In place of calculations or measurements, all entries below give a machine-learned model's estimate of what the named method would yield. Some random noise has been added.

The estimated r2SCAN+rVV10 impurity-modified work of separation for Al(111) on B-ended aluminium diboride-type HfB2(0001) with 1.3e15 atoms/cm² of Al trapped beneath the film (remark: this method has passed no lab check, and failed one on pairs that react) is 2.44 J/m2.
We consider the interface between Na(110) and ruthenium diboride-type OsB2(110) containing O at 4.5 atoms per nm² (remark: not checked against measurements), for which the estimated r2SCAN relaxed interfacial work of separation is 1.6 J/m².
In estimated r2SCAN, the relaxed adhesion energy (work per area to split the interface, minimized over which surface keeps the impurity) associated with the Au(001)-on-β-gallia-type Ga2O3(010) interface carrying 8.0e14 Al atoms per square centimetre (remark: not checked against measurements) is 2.4 J/m2.
The estimated r2SCAN+rVV10 result for the film-substrate work of separation (including relaxation, with the impurity remaining on the surface where it is more stable) of the Rh(001)/Ga2O3(11-20) (corundum structure) interface after the addition of 9.1e14 Cl atoms per square centimetre (remark: this method failed a lab check: a work of adhesion's change between two substrates) is 0.3 J/m2.
Based on estimated r2SCAN+rVV10, the work of separation for the In(101)-on-Al-ended 211 MAX-type Ti2AlN(0001) interface carrying 2.9e14 atoms/cm² of S (remark: this method has passed no lab check, and failed one on pairs that react) is estimated at about 0.9 J/m².
System: an overlayer of CuZn(110) on fluorite-type CoSi2(111) with N at 11.3 atoms per nm² at the buried interface (remark: this method has passed no lab check, and failed one on pairs that react); functional: estimated r2SCAN+rVV10; interfacial work of separation (both surfaces relaxed, impurity retained by the one that binds it more strongly): about 2.4 J/m2.
The table lists the estimated r2SCAN+rVV10 relaxed work of separation for the Ni(111)/bismite-type Bi2O3(-101) stack with an amount of C equivalent to 0.42 ML between the layers (remark: this method failed a lab check: a work of adhesion's change between two substrates) as 0.8 J/m2.
Estimated r2SCAN interfacial work of separation for the Pt(001)/scheelite-type SrMoO4(112) interface with S impurities at 4.6e14 cm⁻² (remark: not checked against measurements): about 0.08 J/m².
Question: For Pb(001) bonded to N-ended Ti3AlN(001) (antiperovskite structure) with Cl at an areal density of 4.5 nm^-2 in between (remark: this method has passed no lab check, and failed one on pairs that react), what is the interfacial work of separation in estimated r2SCAN+rVV10? Answer: 0.3 J/m².
For Cr(110) on TaN(10-10) (tungsten carbide structure) with F impurities at 9.2e14 cm⁻² trapped beneath the film (remark: this method has passed no lab check, and failed one on pairs that react), estimated r2SCAN+rVV10 gives the interfacial work of separation (both surfaces relaxed, impurity retained by the one that binds it more strongly) as about 0.5 J/m².
According to estimated r2SCAN, the work of adhesion (energy per area to part the interface into relaxed surfaces, leaving the impurity where the energy is lower) for rock salt-type ZrN(001) covered first with a sheet density of 1.1e15 S atoms per cm² and then with Sn(100) (remark: not checked against measurements) equals 0.5 J/m².
Within estimated r2SCAN+rVV10, the work of separation (relaxed separated slabs minus the joined interface, per unit area, with the impurity on its preferred side) for the NiAl(110)/α-MoB-type WB(112) boundary decorated with 4.3e14 S atoms per square centimetre (remark: this method has passed no lab check, and failed one on pairs that react) comes to 1.0 J/m².
If you need the relaxed film-substrate work of separation for α-cristobalite-type SiO2(001) coated with TiN(001), with 6.3e14 C atoms per square centimetre at the boundary (remark: this method failed a lab check: a work of adhesion's change between two substrates), estimated r2SCAN+rVV10 gives 0.7 J/m².
Using estimated r2SCAN+rVV10, we find that the relaxed film-substrate work of separation for a film of Ni(001) on Y2SiO5(-111) (X2 oxyorthosilicate structure) with an amount of O equivalent to 0.77 ML at the interface (remark: this method failed a lab check: a work of adhesion's change between two substrates) is 1.12 J/m2.
This section concerns an overlayer of Ta(110) on Co2Si-type Ni2Si(100) with 3.9e14 atoms/cm² of Mn at the buried interface (remark: this method has passed no lab check, and failed one on pairs that react), whose relaxed adhesion energy (work per area to split the interface, minimized over which surface keeps the impurity) in estimated r2SCAN+rVV10 is about 4.8 J/m².
